Approximate values from a learned model for possibly hypothetical materials (not calculations)

According to ML-RPBE, a (021)-oriented MnPSe4 surface (No. 12) has an adsorption energy of H by RPBE of 0.07 eV. At the ML-r²SCAN level, a (100)-oriented Tc3GeTe4 surface (No. 221) shows an adsorption energy of O by r2SCAN of 0.57 eV. According to ML-RPBE, the (110) surface of CoRuAl2 (Fm-3m) has an adsorption energy of N by RPBE of -0.54 eV. At the ML-RPBE level, the (12-32) surface of LaAu2Sn3 (R32) shows an adsorption energy of OH by RPBE of -0.86 eV. According to ML-RPBE, the (101) surface of Cu2CoMo4 (I4/mmm) has an adsorption energy of H by RPBE of -0.68 eV. According to ML-r²SCAN, a (010)-oriented MoCo2 surface (No. 62) has an adsorption energy of F by r2SCAN of -1.37 eV. At the ML-r²SCAN level, the (11-20) surface of Cu3Al2 (P-3m1) shows an adsorption energy of F by r2SCAN of -1.43 eV. According to ML-r²SCAN, a (210)-oriented Sc8Bi3Sb4Te9 surface (No. 51) has an adsorption energy of H by r2SCAN of -0.19 eV. According to an ML model of the study of adsorption in HSE06+D4 (starting from r2SCAN's structures), a (10-1)-oriented Tl4Sn3H3Br3O6 surface (No. 15) has an adsorption energy of F by HSE06+D4 of 0.61 eV. At the ML model of the study of adsorption in HSE06 (starting from r2SCAN's structures) level, the (011) surface of CoNiY (Amm2) shows an adsorption energy of H by HSE06 of -1.01 eV. According to ML-RPBE, a (0001)-oriented Ni4BMoIO11 surface (No. 166) has an adsorption energy of CO by RPBE of -0.21 eV. At the ML model of the study of adsorption in HSE06+D4 (starting from r2SCAN's structures) level, a (100)-oriented BaGa6Pd6Ru3 surface (No. 51) shows an adsorption energy of CO by HSE06+D4 of -2.11 eV. According to ML-RPBE, a (210)-oriented Ag4GaTe5 surface (No. 87) has an adsorption energy of C by RPBE of 4.20 eV. At the ML-r²SCAN level, a (001)-oriented Ca2SnBiN surface (No. 123) shows an adsorption energy of Cl by r2SCAN of -1.78 eV. At the ML-RPBE level, a (331)-oriented Ti3V3N surface (No. 227) shows an adsorption energy of N by RPBE of -3.04 eV. At the ML-RPBE level, a (0001)-oriented InGaO3 surface (No. 194) shows an adsorption energy of N by RPBE of 2.77 eV. At the ML model of the study of adsorption in HSE06+D4 (starting from r2SCAN's structures) level, a (100)-oriented La2MgN2I2 surface (No. 139) shows an adsorption energy of S by HSE06+D4 of -1.46 eV. According to ML-BEEF-vdW, on RPBE's structures, a (001)-oriented Hf2Pt9Sb surface (No. 123) has an adsorption energy of C by BEEF-vdW of 2.64 eV. According to ML-RPBE, a (116)-oriented ZrMn2Ga2 surface (No. 139) has an adsorption energy of CO by RPBE of -1.29 eV. According to an ML model of the study of adsorption in HSE06 (starting from r2SCAN's structures), a (10-14)-oriented delafossite EuCuO2 surface has an adsorption energy of H by HSE06 of -0.62 eV. According to ML-RPBE, the (0001) surface of SiBi3S6 (R-3) has an adsorption energy of C by RPBE of 4.28 eV. According to ML-r²SCAN, a (201)-oriented Ho2ReC2 surface (No. 62) has an adsorption energy of O by r2SCAN of -2.79 eV. According to ML-r²SCAN, a (20-21)-oriented Fe5Ir surface (No. 189) has an adsorption energy of S by r2SCAN of -2.57 eV. At the ML-RPBE level, a (001)-oriented Pr2FeMgSi2 surface (No. 115) shows an adsorption energy of N by RPBE of -0.64 eV. At the ML-r²SCAN level, a (100)-oriented TaNi2Ru surface (No. 123) shows an adsorption energy of NH3 by r2SCAN of -1.19 eV. At the ML model of the study of adsorption in HSE06 (starting from r2SCAN's structures) level, a (31-1)-oriented V2Mn9O13 surface (No. 12) shows an adsorption energy of H by HSE06 of -0.21 eV. At the ML-r²SCAN level, the (010) surface of VNi5Pt6 (Cmmm) shows an adsorption energy of H by r2SCAN of -0.59 eV. According to ML-r²SCAN, a (100)-oriented AuSn surface (No. 198) has an adsorption energy of H2O by r2SCAN of -0.34 eV. According to ML-RPBE, the (0001) surface of BaGdO3 (R-3c) has an adsorption energy of H by RPBE of -1.70 eV. At the ML model of the study of adsorption in HSE06 (starting from r2SCAN's structures) level, a (131)-oriented CoZr5 surface (No. 65) shows an adsorption energy of CH3 by HSE06 of -0.36 eV. At the ML-RPBE level, a (100)-oriented PbCuCrS3 surface (No. 63) shows an adsorption energy of H by RPBE of 0.15 eV. At the ML-RPBE level, a (011)-oriented Y4As2PSe surface (No. 10) shows an adsorption energy of N by RPBE of 0.49 eV.